According to ML-r²SCAN, Er₃CuSiS₇ in Pca2₁ has a formation energy of -1.76 eV per atom. At the ML-r2SCANh level, Li7Al8AgTe16 in P-1 shows an electronic permittivity of 5.52. At the ML-HSE06 level, interstitial O in calcium titanium oxide (Ca₆TiO₈) in Fm3̄m (remark: further charges may be stable) shows a transition level above valence band (0/-1) of 3.29 eV. According to ML-r2SCAN, quasi-harmonic to first order, YNi2Ge2 in I4/mmm has a mean linear thermal expansion at 300 K by r2SCAN of 11.9 10⁻⁶/K. At the ML-r²SCAN level, rubidium thallium titanium oxide (RbTlTiO₃) in Cmcm (remark: without LO-TO splitting) shows a highest zone-center phonon of 807 cm⁻¹. At the ML-r2SCAN+U level, the V–Mn antisite pair in manganese vanadium oxide (MnV₅O₁₂) in C2 (charge: 0) shows an energy to exchange two nearby atoms of 0.76 eV. At the ML-r2SCAN+rVV10 level, Pm3̄m ScPt₃(111) deposited on Pnma Ca₂Ge(100) (remark: this method failed a lab check) shows a work of separation of 2.01 J/m². At the ML-r²SCAN level, calcium iron oxide (CaFe₄O₄) in P4̄3m shows a formation energy of -1.45 eV per atom. According to ML-r²SCAN, Zr₂PNO₅F₆ in I4₁md has a hole mass of 5.5 m_e. At the ML-r²SCAN level, PbBiO₂Br (lead bismuth oxybromide) in I4mm shows an electron effective mass of 0.32 electron masses. At the ML-r²SCAN level, the interface between AgRe and a-HfO₂ (remark: a learned potential made the glass) shows a unrelaxed work of separation of 0.65 J/m². At the ML-PBEsol level, Y₃Ga₇Ge₂C₄ in Im3̄ shows a bulk modulus of 104 GPa. According to ML-PBEsol + spin-orbit coupling, TiPtY intermetallic in Pmma has a phonon-limited resistivity at 300 K of 91 μΩ cm. At the ML model of a dielectric-dependent hybrid + spin-orbit coupling level, the junction between Sr₀.₅Ba₀.₅HfO₃ and SrZrO₃, coherently strained to (001)-oriented Ba₀.₅Sr₀.₅HfO₃ (remark: this method failed a lab check) shows an electron barrier from the first layer into the second of -0.14 eV. According to ML-r²SCAN, calcium zinc selenide (CaZn₄Se₅) in C2/m (temp. 300 K) has an isotopically pure lattice thermal conductivity of 2.30 W/(m K). According to ML-PBEsol, a (0 0 1)-oriented surface of magnesium antimonide (Mg₂Sb) in I4/mmm has a work function of 3.39 eV. According to ML-r2SCAN+rVV10, a neutral vacancy on the S sublattice in cesium potassium iron sulfide (CsKFe₂S₄) in C2 (S-rich limit) has a formation energy of 2.43 eV. At the ML-RPBE level, a (1 3 0)-oriented surface of molybdenum indium boride (MoInB) in Cmcm shows an adsorption energy of CH3 by RPBE of 0.56 eV. According to ML-r²SCAN, the (010) surface of Mo2AgSn2 in Pnnm has a work function of 4.35 eV. At the ML-r²SCAN level, Mg₃GaBi₂ intermetallic in C2/m shows a shear modulus of 11.1 GPa. At the ML-r2SCAN with HSE06 band edges level, a vacancy on the N sublattice in BaGe₇N₁₀ in Pc (remark: further charges may be stable) shows a transition level above valence band (0/-1) of 2.51 eV. At the ML model of the study of a defect (r2SCAN, against HSE06's band edges) level, a Li-on-Mg substitution in magnesium mercury sulfide (Mg₃HgS₄) in P4̄3m (remark: further charges may be stable) shows a defect's formation energy in mid-gap, under the growth that favours it of 0.46 eV. According to ML-r²SCAN, a (0 1 0)-oriented surface of CsB₂W₈Si₂₀N₄₀ in Pm has an adsorption energy of H by r2SCAN of -0.11 eV. At the ML-HSE06 level, Al on Mg's site in BaMgO2 in Cmcm (remark: further charges may be stable) shows a transition level above valence band (+1/0) of 4.69 eV. At the ML-r2SCAN+rVV10 with HSE06 band edges level, Ibam SiSe₂(110)/Fm3̄m ScN(100) shows a valence offset (film less substrate) of -2.08 eV. At the ML-r2SCAN+rVV10 level, Na6PbS4 in P63mc (remark: without LO-TO splitting) shows a highest zone-center phonon of 279 cm⁻¹. According to ML-r2SCAN+U+rVV10, Mg₂O(OH)₂ in R3̄m has a formation energy of -2.22 eV per atom. At the ML-r²SCAN level, a neutral vacancy on the O sublattice in manganese hafnium oxide (Mn₂HfO₄) in P4₁22 (O-rich limit) shows a formation energy of 5.79 eV. According to ML-r²SCAN, lanthanum iridium aluminum silicide (La₃IrAl₃Si₂) in P6̄2m has a bulk modulus of 85 GPa. At the ML-HSE06 level, a neutral vacancy on the S sublattice in sodium zinc calcium sulfide (Na₂ZnCaS₄) in Pmn2₁ (S-rich limit) shows a formation energy of 0.52 eV. According to ML-r2SCAN+rVV10, C6H11Cl5OZr in P-1 (remark: without LO-TO splitting) has a highest zone-center phonon of 3212 cm⁻¹. At the ML model of the study of a defect (r2SCAN, against HSE06's band edges, with one trapped carrier's self-interaction removed) level, Li in an interstitial position in scheelite-type zirconium germanate (remark: further charges may be stable) shows a defect's formation energy in mid-gap, under the growth that favours it of 1.13 eV.